Mg4NiPb (Immm) / ML-r2SCAN / elastic constant (C44) 17.6 GPa
Ru3Ge4 (R-3m) / ML-r2SCAN / elastic constant (C44) 61.9 GPa
Ag5Sn (R32) / ML-r2SCAN / elastic constant (C44) 24.0 GPa
Rb3AlB3AtO7 (P21/c) / ML-r²SCAN+rVV10 / elastic constant (C44) 12.6 GPa
SrPd3Sn2 (Imma) / ML-r2SCAN / elastic constant (C44) 32.3 GPa
Mg2HfSnO6 (R3) / ML-r²SCAN+U / elastic constant (C44) 99.7 GPa
K2Ca3B5O8(SO4)2(OH)2Cl (C2/c) / ML-r2SCAN / elastic constant (C44) 31.1 GPa
Ta2Al3 (C2/m) / ML-r2SCAN / elastic constant (C44) 120.4 GPa
Sc6AgAl3 (P-3m1) / ML-r2SCAN / elastic constant (C44) 35.8 GPa
Hf2HgC (Pma2) / ML-r2SCAN / elastic constant (C44) 59.3 GPa
C8H10V4OSe2 (P21) / ML-r²SCAN+rVV10 / elastic constant (C44) 14.0 GPa
Y2ZnTi3O10 (R3m) / ML-r2SCAN / elastic constant (C44) 58.0 GPa
SrZr2F10 (C2/c) / ML-r2SCAN / elastic constant (C44) 19.2 GPa
Ca2MnScSe5 (Cmc21) / ML-r²SCAN+rVV10 / elastic constant (C44) 15.0 GPa
Cs2Mg10GeSe9S4 (Cc) / ML-r²SCAN+rVV10 / elastic constant (C44) 12.3 GPa
Ho15In15Fe3Ir10Rh2 (P-62m) / ML-r2SCAN / elastic constant (C44) 51.7 GPa